Estimated by a model fitted to DFT

compound & symmetry & system & theory & result \\
\hline
BAs & F-43m & H_i in the +1 charge state, zinc-blende & ML-predicted r2SCAN & migration barrier 0.64 eV \\
Ge & - & Hf in interstitial configuration, q = +4, diamond-cubic & ML-estimated HSE06 & energy barrier for diffusion (excluding formation) 1.49 eV \\
tetragonal ZrO2 & - & interstitial N atom with charge -1 & ML-predicted r2SCAN & migration barrier 1.12 eV \\
SiC & F-43m & manganese migration by the vacancy mechanism, 3C, on Si's site, paired with a vacancy of Si, charge -1 & ML-HSE06 & migration barrier 4.72 eV \\
zinc-blende ZnS & - & Si_Zn + V_Zn complex carrying total charge 0 & ML-HSE06 & migration energy 2.13 eV \\
TaN & - & Sn substituting N and migrating via a N vacancy, WC-type & ML-r2SCAN & migration energy 5.18 eV \\
fluorite-type CoSi2 & - & As_Si bound to a nearest-neighbour Si vacancy & estimated r2SCAN & migration barrier 2 eV \\
NiSi2 & Fm-3m & Br_Si + V_Si complex, fluorite-type & ML-r2SCAN & migration enthalpy 1.64 eV \\
CdTe & F-43m & Sn migration by the vacancy mechanism, zinc-blende, on Cd's site, paired with a vacancy of Cd, charge 0 & estimated HSE06 & hopping barrier for long-range diffusion 1.43 eV \\
GeO2 & P3121 & Fe migration by the interstitial mechanism, α-quartz, charge 0 & ML-estimated r2SCAN & migration barrier 0.38 eV \\
InP & F-43m & Mn migration by the vacancy mechanism, zinc-blende, on In's site, paired with a vacancy of In, charge +1 & estimated r2SCAN & long-range migration barrier 2.2 eV \\
Al2O3 & - & Cr(i) in the 0 charge state, corundum & ML-predicted r2SCAN & migration barrier 3.19 eV \\